Neural-network predictions (not first-principles results).

## HfTh$_{5}$N$_{5}$(010) surface [C2/m]
an ML model of the study of adsorption in HSE06+D4 (starting from r2SCAN's structures) results
E$_{ads}$(H) from HSE06+D4: -0.9 eV

## largely disordered Tl$_{3}$Hf/Al$_{2}$O$_{3}$ gate stack, with 7 interfacial O atoms per nm²
ML-r²SCAN results
remark: a learned potential made the glass; this method failed a lab check
WF_eff: 4.5 eV

## InAlAs$_{2}$(001) with a PdTe overlayer
ML-r²SCAN results
interfacial energy: 0.6 J m-2

## glassy SiTaTiON (29.8 at.% Si, 3.7 at.% Ta, 3.3 at.% Ti, 38.5 at.% O and 24.6 at.% N)
ML-HSE06 results
remark: a learned potential made the glass
predicted band gap E$_{g}$ including band-tail states: 3.1 eV

## Np4Tl6Zn5Si5Se20 [I-42m]
ML-r2SCAN+rVV10 results
G-modulus: 19 GPa

## glassy titanium aluminum tantalum silicon oxide (Al/(Ti+Al+Ta+Si) = 0.34, Ta/(Ti+Al+Ta+Si) = 0.17, Si/(Ti+Al+Ta+Si) = 0.14)
ML-r2SCAN with HSE06's shift results
remark: a learned potential made the glass; this method failed a lab check
predicted Tauc band gap: 4.3 eV

## Pr$_{4}$Si$_{3}$S$_{12}$ [R3c]
ML-HSE06 results
high-frequency relative permittivity: 6.0

## Zr$_{2}$TcW(210) surface [Fm-3m]
ML-r²SCAN results
workfunction: 3.7 eV